Wherever a method is named below, the value is a machine-learned estimate of what it would give, not a calculation or measurement. Some random noise has been added.

With estimated r²SCAN, the film-substrate work of separation (including relaxation, with the impurity remaining on the surface where it is more stable) for an interface holding oxygen impurities at 7.2e14 cm⁻² between In(101) and cubic perovskite-structured SrMoO$_{3}$(110) (remark: not checked against measurements) is 1.4 J m⁻².
For the Sn(100)/ZrO$_{2}$(110) (polar orthorhombic hafnia type) interface with phosphorus at 0.92 monolayer coverage (remark: this method failed a lab check: a work of adhesion's change between two substrates), the separation energy per unit area (after relaxation, impurity kept on the side that minimizes the energy) expected from estimated r²SCAN+rVV10 is 0.9 J m⁻².
In the estimated r²SCAN+rVV10 description of the Au(111)/lithium niobate-structured LiTaO$_{3}$(10$\bar{1}$0) junction incorporating boron at 2.8 atoms per nm² (remark: this method failed a lab check: a work of adhesion's change between two substrates), the film-substrate work of separation (including relaxation, with the impurity remaining on the surface where it is more stable) is 0.92 J m⁻².
Property: interfacial work of separation; system: Cu(111)/rhombohedral MoB2-structured MoB$_{2}$(10$\bar{1}$4) with 2.9 atoms/nm² of sulfur between film and substrate (remark: this method has passed no lab check, and failed one on pairs that react); estimated r²SCAN+rVV10 value: 1.9 J m⁻².
For an interface holding 4.8e14 magnesium atoms per square centimetre between Pb(001) and Al-terminated 211 MAX-structured Ti$_{2}$AlN(0001) (remark: not checked against measurements), the work of separation (relaxed separated slabs minus the joined interface, per unit area, with the impurity on its preferred side) expected from estimated r²SCAN is about 0.9 J m⁻².
